Surrogate-model predictions

crystal, theory, remark, work of separation [J m⁻²]
Pt3Si(110) (C2/m) covered by TiAl3(101) (I4/mmm), ML-predicted r²SCAN+rVV10, -, 4.1
Pm-3m Cu3Au(111) on F-43m CdTe(111)B, ML-predicted r²SCAN+rVV10, this method failed a lab check: work of separation, 1.2
YSi2(001) (I41/amd) covered by K(100) (Im-3m), ML-predicted r²SCAN+rVV10, -, 1.1
LaAlO3(10-14) (R-3c) covered by CuGaS2(101) (I-42d), ML-predicted r²SCAN+rVV10, -, 1
MoN(10-11) (P63mc) covered by VTc(100) (Pm-3m), ML-predicted r²SCAN+rVV10, -, 5.1
R-3m Ti8C5(01-12) on Im-3m Na(100), ML-predicted r²SCAN+rVV10, -, 0.9
HfB2(10-11) (P6/mmm) covered by PtSn2(110) (Fm-3m), ML-predicted r²SCAN+rVV10, -, 2.2
LaPd3(100) (Pm-3m) covered by Ag2F(01-11) (P-3m1), ML-predicted r²SCAN+rVV10, -, 2.3
TiGe2(001) (Fddd) covered by TiC(100) (Fm-3m), ML-predicted r²SCAN+rVV10, -, 2
Mo(110)/YSi(111) interface, ML-predicted r²SCAN+rVV10, "this method has passed no lab check, and failed one on pairs that react", 3.3
TaN(11-20) (P-6m2) covered by LaCu2(10-11) (P6/mmm), ML-predicted r²SCAN+rVV10, -, 3
Ta3B2(110) (P4/mbm) covered by Pt(110) (Fm-3m), ML-predicted r²SCAN+rVV10, -, 5.8
YB12(110) (Fm-3m) covered by Na(110) (Im-3m), ML-predicted r²SCAN+rVV10, -, 1.5
Cr(100) (Im-3m) covered by LaPb3(111) (Pm-3m), ML-predicted r²SCAN+rVV10, -, 1.8
La(111)/diamond-type C(111) interface, ML-predicted r²SCAN+rVV10, this method failed its lab check, 1.8
I41/amd Sn(100) on Fm-3m NaCl(100), ML-predicted r²SCAN+rVV10, this method failed a lab check: work of separation, 0.3
ZnO(10-10) (P63mc) covered by As(0001) (R-3m), ML-predicted r²SCAN+rVV10, this method failed a lab check: work of separation, 0.6
KLaO2(0001) (R-3m) covered by HfPdSn(100) (F-43m), ML-predicted r²SCAN+rVV10, -, 0.5
SrCaGe(100) (Pnma) covered by RuAl(100) (Pm-3m), ML-predicted r²SCAN+rVV10, this method failed a lab check: work of separation, 2.4
Ba4Sb2O(001) (I4/mmm) covered by Cu3Au(100) (Pm-3m), ML-predicted r²SCAN+rVV10, this method failed a lab check: work of separation, 1.3
ThCl4(001) (I41/amd) covered by LaPd3(100) (Pm-3m), ML-predicted r²SCAN+rVV10, this method failed a lab check: work of separation, 0.9
SrSn(001) (Cmcm) covered by Rh(100) (Fm-3m), ML-predicted r²SCAN+rVV10, -, 2.7
KLuS2(0001) (R-3m) covered by SrMg2Sb2(0001) (P-3m1), ML-predicted r²SCAN+rVV10, -, 0.2
NbO(100) (Pm-3m) covered by TaMoN(001) (P4/nmm), ML-predicted r²SCAN+rVV10, -, 3.7